Machine-learning estimates, not calculations

Within surrogate r2SCAN, mobile interstitial Pd with charge 0 in ZnSe [F-43m] (zinc-blende) is found to have a rate-limiting migration barrier of 0.4 eV.
Within estimated r2SCAN, mobile interstitial Cr with charge +1 in BAs (zinc-blende) is found to have a hopping barrier for long-range diffusion of 1.45 eV.
Within ML-r2SCAN, the +4 state of interstitial Fe in TiO2 [I41/amd] (anatase) is found to have a kinetic barrier to long-range diffusion of 0.99 eV.
Within estimated r2SCAN, Li on Si moving with a neighbouring V_Si in charge state +1 in silicon is found to have an activation energy for migration of 1.42 eV.
Within estimated r2SCAN, In migration by the interstitial mechanism in SiC [P63mc] (4H, charge 0) is found to have a long-range migration barrier of 2.07 eV.
Nb_i with charge +3 in ZnTe [F-43m] (zinc-blende) was studied in ML-estimated r2SCAN, where its migration barrier equals 1.41 eV.
Within surrogate HSE06, Mn interstitial in charge state +2 in SnO (tetragonal) is found to have a rate-limiting migration barrier of 0.65 eV.
Interstitially diffusing Br in charge state -1 in rutile GeO2 was studied in ML-predicted r2SCAN, where its migration barrier equals 0.54 eV.
The +2 state of interstitial Sr in Al2O3 [R-3c] (corundum) was studied in ML-r2SCAN, where its migration barrier equals 3.03 eV.
Within ML-r2SCAN, the +2 state of S_O–V_O pair in Y2O3 [Ia-3] (bixbyite) is found to have a kinetic barrier to long-range diffusion of 1.73 eV.